Machine-learning estimates, not calculations

* m-O2Zr, lutetium–strontium complex (Lu_Zr–Sr_Zr): ML-estimated HSE06 complex binding energy (positive = bound) for (Lu_Zr–Sr_Zr)^{0} from Lu_Zr^{0} + Sr_Zr^{0} 0.79 eV
* alpha-Al2O3 in R-3c, Hf on Al's site next to Sn on Al's site: ML-HSE06 complex binding energy (positive = bound) for neutral pair from neutral constituents 2.62 eV
* zinc-blende CdTe, interstitial manganese (Mn_i) diffusion, charge state +1: ML-r²SCAN migration barrier 0.45 eV
* wurtzite ZnO in P63mc, Si on Zn's site next to Ti on Zn's site: estimated HSE06 complex binding energy (positive = bound) for (Si_Zn–Ti_Zn)^{2+} from Si_Zn^{2+} + Ti_Zn^{+} + e⁻ -0.46 eV